# A fitted model's guesses for possibly hypothetical materials (not calculations)

ML-r2SCAN+rVV10 gives the RuO2(110)/ML SnSe junction an unrelaxed work of adhesion of 1.81 J m-2. ML-r2SCAN+rVV10 gives the Cr(110)/ML PtSe2 junction an unrelaxed work of adhesion of 2.25 J m-2. ML-r2SCAN+rVV10 gives the Pt(100)/ML BiOI junction an unrelaxed work of adhesion of 0.97 J m-2. ML-r2SCAN+rVV10 predicts that monolayer SnSe on WSi2(110) has an unrelaxed work of adhesion of 1.54 J m-2. ML-r2SCAN+rVV10 predicts that the MoSi2(110)/ML Bi2Te3 junction has an unrelaxed work of adhesion of 1.14 J m-2. ML-r2SCAN+rVV10 gives monolayer BiOCl on Ta2Se an unrelaxed work of adhesion of 0.26 J m-2. ML-r2SCAN+rVV10 gives the ZrC(100)/ML MoSSe (S side down) junction an unrelaxed work of adhesion of 0.64 J m-2. ML-r2SCAN+rVV10 gives the Zn(10-10)/ML GaS junction an unrelaxed work of adhesion of 0.31 J m-2.